| Compound | Theory | Remark | W<sub>sep</sub> (unrelaxed) [J/m²] |
|---|---|---|---|
| Pt<sub>3</sub>Bi deposited on a-HfO<sub>2</sub> | ML-r²SCAN | a learned potential made the glass | 0.6 |